Values estimated by a neural network for real and hypothetical materials (not calculations):

With ML-HSE06+SOC, we obtain for the GaAs0.9375P0.0625/Al0.9375Ga0.0625As heterojunction, coherently strained to (001)-oriented GaAs0.8125P0.1875 (remark: this method failed a lab check) a hole barrier from the first layer into the second of 0.5 eV.
With ML-HSE06+SOC, we obtain for the ZnS0.4375Se0.5625/Al0.1875Ga0.8125As heterojunction, coherently strained to (001)-oriented Zn0.375Mg0.625Se (remark: this method failed a lab check) a hole barrier from the first layer into the second of -0.9 eV.
Calculations on the ZnSe/GaAs0.375P0.625 heterojunction, coherently strained to (110)-oriented GaAs0.5P0.5 with ML-HSE06+SOC (remark: this method failed a lab check) yield a hole barrier from the first layer into the second of -0.6 eV.
With ML-HSE06+SOC, we obtain for the CdS0.25Se0.4375Te0.3125/GaSb heterojunction, coherently strained to (110)-oriented InAs (remark: this method failed a lab check) a hole barrier from the first layer into the second of -1.2 eV.
Calculations on the Zn0.25Mg0.75S/In0.25Al0.1875Ga0.5625As heterojunction, coherently strained to (001)-oriented GaAs with ML-HSE06+SOC (remark: this method failed a lab check) yield a hole barrier from the first layer into the second of -2.2 eV.
With ML-HSE06+SOC, we obtain for the AlAs0.4375Sb0.5625/Al0.6875Ga0.3125As0.625Sb0.375 heterojunction, coherently strained to (110)-oriented GaAs (remark: this method failed a lab check) a hole barrier from the first layer into the second of 0.0 eV.
Calculations on the InAs0.8125P0.1875/In0.5Al0.3125Ga0.1875As0.8125P0.1875 heterojunction, coherently strained to (001)-oriented AlP with ML-HSE06+SOC (remark: this method failed a lab check) yield a hole barrier from the first layer into the second of 0.3 eV.
With ML-HSE06+SOC, we obtain for the AlAs0.1875Sb0.8125/AlSb heterojunction, coherently strained to (110)-oriented GaSb (remark: this method failed a lab check) a hole barrier from the first layer into the second of -0.1 eV.
Calculations on the Zn0.25Cd0.75Se/In0.6875Al0.3125As0.5625P0.4375 heterojunction, coherently strained to (110)-oriented InP with ML-HSE06+SOC (remark: this method failed a lab check) yield a hole barrier from the first layer into the second of -0.5 eV.
With ML-HSE06+SOC, we obtain for the Al0.875Ga0.125P0.125Sb0.875/InAs0.375P0.625 heterojunction, coherently strained to (001)-oriented InAs0.625P0.375 (remark: this method failed a lab check) a hole barrier from the first layer into the second of 0.5 eV.
Calculations on the ZnO/Al0.5625Ga0.4375N heterojunction, coherently strained to (0001)-oriented GaN with ML-HSE06+SOC (remark: this method failed a lab check) yield a hole barrier from the first layer into the second of 0.4 eV.
With ML-HSE06+SOC, we obtain for the MgS/Si0.53125Ge0.46875 heterojunction, coherently strained to (110)-oriented GaAs (remark: this method failed a lab check) a hole barrier from the first layer into the second of -2.4 eV.
Calculations on the AlN/Cd0.125Zn0.875O heterojunction, coherently strained to (0001)-oriented GaN with ML-HSE06+SOC (remark: this method failed a lab check) yield a hole barrier from the first layer into the second of -0.7 eV.
With ML-HSE06+SOC, we obtain for the GaAs0.4375Sb0.5625/In0.25Al0.75Sb heterojunction, coherently strained to (001)-oriented InAs (remark: this method failed a lab check) a hole barrier from the first layer into the second of 0.1 eV.
With ML-HSE06+SOC, we obtain for the Zn0.1875Cd0.8125Se/InAs0.125P0.875 heterojunction, coherently strained to (001)-oriented Zn0.5Cd0.5Se (remark: this method failed a lab check) a hole barrier from the first layer into the second of -0.4 eV.
Calculations on AlAs0.375Sb0.625/In0.8125Al0.1875As on InP(001) with ML-HSE06+SOC (remark: this method failed a lab check) yield a hole barrier from the first layer into the second of 0.2 eV.
With ML-HSE06+SOC, we obtain for the In0.5625Ga0.4375As/GaAs0.4375P0.1875Sb0.375 heterojunction, coherently strained to (001)-oriented InP (remark: this method failed a lab check) a hole barrier from the first layer into the second of -0.3 eV.
Calculations on In0.0625Ga0.9375As/AlAs0.125P0.4375Sb0.4375 on In0.3125Al0.6875P(001) with ML-HSE06+SOC (remark: this method failed a lab check) yield a hole barrier from the first layer into the second of 0.0 eV.
With ML-HSE06+SOC, we obtain for the Cd0.375Mg0.625Te/Hg0.0625Cd0.9375Te heterojunction, coherently strained to (110)-oriented MgTe (remark: this method failed a lab check) a hole barrier from the first layer into the second of -0.5 eV.
With ML-HSE06+SOC, we obtain for the Al0.1875Ga0.8125As0.5625P0.4375/Al0.0625In0.9375P0.9375Sb0.0625 heterojunction, coherently strained to (110)-oriented Al0.8125Ga0.1875P (remark: this method failed a lab check) a hole barrier from the first layer into the second of -0.4 eV.
With ML-HSE06+SOC, we obtain for the Si0.125Ge0.875/Si0.96875Sn0.03125 heterojunction, coherently strained to (001)-oriented Si (remark: this method failed a lab check) a hole barrier from the first layer into the second of 0.8 eV.
With ML-HSE06+SOC, we obtain for the GaAs0.0625Sb0.9375/Al0.625Ga0.375Sb heterojunction, coherently strained to (001)-oriented InP (remark: this method failed a lab check) a hole barrier from the first layer into the second of 0.2 eV.
Calculations on the In0.25Ga0.75As0.4375P0.5625/AlP heterojunction, coherently strained to (001)-oriented Si0.25Ge0.75 with ML-HSE06+SOC (remark: this method failed a lab check) yield a hole barrier from the first layer into the second of 0.7 eV.
Calculations on the Hg0.25Cd0.75S/ZnSe0.25Te0.75 heterojunction, coherently strained to (110)-oriented InP with ML-HSE06+SOC (remark: this method failed a lab check) yield a hole barrier from the first layer into the second of -1.1 eV.